Surrogate-model predictions

According to ML-predicted r2SCAN+rVV10, Fm-3m Cu(100) on Pnma LaYO3(100) (remark: this method failed a lab check: work of separation) has a work of separation of 1.31 J/m².
According to ML-predicted r2SCAN+rVV10, a KGa3(112)/BaZrN2(001) junction has a work of separation of 0.93 J/m².
According to ML-predicted r2SCAN+rVV10, a SrF2(110)/CsPbCl3(100) junction has a work of separation of 0.55 J/m².
At the ML-predicted r2SCAN+rVV10 level, P63/mmc Nb2GaC(10-10) on Fm-3m Pd(111) shows a work of separation of 3.27 J/m².
At the ML-predicted r2SCAN+rVV10 level, Fm-3m LaSb(100) on I-4 Cu2ZnSnS4(100) (remark: this method failed a lab check: work of separation) shows a work of separation of 1.03 J/m².
According to ML-predicted r2SCAN+rVV10, a BiOI(001)/Nd2O2S(0001) junction has a work of separation of 0.32 J/m².
According to ML-predicted r2SCAN+rVV10, a monoclinic ZrO2(110)/ZrS2(0001) junction has a work of separation of 0.49 J/m².
At the ML-predicted r2SCAN+rVV10 level, a Cu15Si4(110)/SrTl(110) junction shows a work of separation of 2 J/m².
At the ML-predicted r2SCAN+rVV10 level, Pd(111) on MgTiO3(10−14) (ilmenite structure) (remark: this method failed a lab check: a work of adhesion's change between two substrates) shows a work of separation of 1.16 J/m².
According to ML-predicted r2SCAN+rVV10, an YGe3(021)/Fe(110) junction has a work of separation of 3.09 J/m².
At the ML-predicted r2SCAN+rVV10 level, an Ir(100)/La4Ti3O12(01-12) junction (remark: this method failed a lab check: work of separation) shows a work of separation of 1.42 J/m².
According to ML-predicted r2SCAN+rVV10, a V3Sn(100)/HgF2(100) junction (remark: this method failed a lab check: work of separation) has a work of separation of 3.53 J/m².
At the ML-predicted r2SCAN+rVV10 level, the Co(0001)–SrO(001) interface (remark: this method failed a lab check: a work of adhesion's change between two substrates) shows a work of separation of 1.03 J/m².
According to ML-predicted r2SCAN+rVV10, an ErMg(110)/Cs2TeCl6(110) junction (remark: this method failed a lab check: work of separation) has a work of separation of 2.46 J/m².
According to ML-predicted r2SCAN+rVV10, a RbLuSe2(11-20)/ThO2(111) junction has a work of separation of 0.72 J/m².
At the ML-predicted r2SCAN+rVV10 level, Al(001) on Al-ended LiAlO2(101) (γ-LiAlO2 structure) (remark: this method failed a lab check: a work of adhesion's change between two substrates) shows a work of separation of 1.3 J/m².
At the ML-predicted r2SCAN+rVV10 level, a Si(110)/Si2N2O(100) junction shows a work of separation of 3 J/m².
According to ML-predicted r2SCAN+rVV10, an YH2(111)/Mg(0001) junction has a work of separation of 1.15 J/m².
According to ML-predicted r2SCAN+rVV10, R-3m RbYS2(10-14) on I-42m Cu2HgSiTe4(110) has a work of separation of 0.5 J/m².
According to ML-predicted r2SCAN+rVV10, an Y2C(0001)/SnSe(100) [Pnma] junction (remark: this method failed a lab check: work of separation) has a work of separation of 1.87 J/m².
At the ML-predicted r2SCAN+rVV10 level, P-421c Pd4Se(100) on Im-3m Ta(110) shows a work of separation of 5.06 J/m².
At the ML-predicted r2SCAN+rVV10 level, a hexagonal YSi2(10-10)/PrPt2(110) junction shows a work of separation of 3.19 J/m².
According to ML-predicted r2SCAN+rVV10, Fm-3m Ir(110) on Fm-3m YB12(110) has a work of separation of 4.63 J/m².
At the ML-predicted r2SCAN+rVV10 level, a Pt2Ge(11-21)/cubic C(100) junction (remark: this method failed a lab check: work of separation) shows a work of separation of 5.07 J/m².
At the ML-predicted r2SCAN+rVV10 level, a V3Ge(111)/LaMg(111) junction shows a work of separation of 2.52 J/m².
At the ML-predicted r2SCAN+rVV10 level, a Tm(0001)/Nb(110) junction shows a work of separation of 3.25 J/m².
At the ML-predicted r2SCAN+rVV10 level, a TiB2(10-11)/IrSi(010) junction shows a work of separation of 3.67 J/m².
According to ML-predicted r2SCAN+rVV10, an InGaAs2(100) [zincblende (110)]/ZnGa2O4(110) junction has a work of separation of 1.18 J/m².
According to ML-predicted r2SCAN+rVV10, C2/m Sr2Ru3O10(10-1) on Pm-3m NdCd(100) has a work of separation of 5.97 J/m².
At the ML-predicted r2SCAN+rVV10 level, a Na2Se(110)/CaIr2P2(10-10) junction shows a work of separation of 1 J/m².
At the ML-predicted r2SCAN+rVV10 level, Fm-3m Pd(111) on Cmce CoGe2(111) shows a work of separation of 3.29 J/m².
According to ML-predicted r2SCAN+rVV10, a TaIr3(110)/Ga2Te5(101) junction (remark: this method failed a lab check: work of separation) has a work of separation of 3 J/m².